Estimated by a model fitted to DFT

LiTl(110) (Pm-3m) on CaMg2Sb2(10-11) (P-3m1); ML-r²SCAN+rVV10 (remark: this method failed a lab check: work of separation); interface separation energy: 0.69 J m-2
Au(001) on HfO2(001) (tetragonal zirconia structure); ML-r²SCAN+rVV10 (remark: this method failed a lab check: a work of adhesion's change between two substrates); work of interfacial separation per unit area: 0.66 J m-2